Surrogate-model predictions for known or invented materials

[ML-r²SCAN+U] BaSc2CrF10 (space group I-43m): dE_g/dP = -28 meV/GPa
[ML-DFT (r2SCAN)] SrRb2ZrF8 (space group Pmmm): dE_g/dP = 23 meV/GPa
[ML-r²SCAN+rVV10] Mg2La2Se3S2 (space group P-3m1): dE_g/dP = -64 meV/GPa
[ML-r²SCAN+U] Au2NiO2 (space group C2/c): dE_g/dP = -19 meV/GPa
[ML-r²SCAN+rVV10] C4H6Cl4Ca4As4 (space group P21/c): dE_g/dP = -33 meV/GPa
[ML-r²SCAN+U] NiAs2O(PO4)2 (space group Pnma): dE_g/dP = -4 meV/GPa
[ML-DFT (r2SCAN)] Ag3SeI (space group R3): dE_g/dP = 22 meV/GPa
[ML-r²SCAN+rVV10] C8H4CuN2O4 (space group Pnma): dE_g/dP = -8 meV/GPa
[ML-r²SCAN+U] BiCoB5O10 (space group P21/c): dE_g/dP = -3 meV/GPa
[ML-DFT (r2SCAN)] Lu4AsO8 (space group C2/m): dE_g/dP = -2 meV/GPa
[ML-DFT (r2SCAN)] CsLiF2 (space group C2/c): dE_g/dP = 183 meV/GPa
[ML-DFT (r2SCAN)] Cu2SiSe3 (space group C2/m): dE_g/dP = 45 meV/GPa
[ML-r²SCAN+rVV10] K21Rb3Cr8S24 (space group Pmmm): dE_g/dP = 1 meV/GPa
[ML-r²SCAN+rVV10] Ba3SbN (space group P63/mmc): dE_g/dP = -64 meV/GPa
[ML-r²SCAN+rVV10] Ra4La2MgMoO11 (space group Cmcm): dE_g/dP = -9 meV/GPa
[ML-DFT (r2SCAN)] GaAuS (space group Cmcm): dE_g/dP = -39 meV/GPa